A fitted model's guesses for known or invented materials

formula & space group & theory & resistivity scaling figure of merit ρλ for the best axis [×10⁻¹⁶ Ω m²] \\
\hline
rhombohedral Y$_{2}$V$_{2}$Co$_{15}$ & R$\bar{3}$m & ML-r²SCAN & 18 \\
Pd8Cu2Si & C2/m & ML-r²SCAN & 13 \\
monoclinic La$_{3}$CsMg & C2/m & ML-r²SCAN & 31 \\
tetragonal Sr$_{15}$Li$_{8}$Cu$_{4}$P$_{3}$ & P4/mmm & ML-r²SCAN & 38 \\
Sc4Pt5Al & P4/mmm & ML-r²SCAN & 8 \\
rhombohedral Ru$_{2}$Rh$_{4}$AlSn & R$\bar{3}$m & ML-r²SCAN & 11 \\
hexagonal Au$_{2}$Ga$_{2}$Pt & P6$_{3}$/mmc & ML-r²SCAN & 11 \\
monoclinic NiGa$_{2}$Sb$_{3}$ & Pm & ML-r2SCAN+rVV10 & 17 \\